Task: estimate the ML-DFT (r2SCAN) result for VGaO4 (Cmcm) (remark: without LO-TO splitting).
Answer: top zone-centre optical mode 969 cm^-1

Q: What does ML-DFT (r2SCAN) give for the Nb4 Te4 V1(121) surface (I4/m)?
A: The E_ads(O) from r2SCAN is -0.65 eV.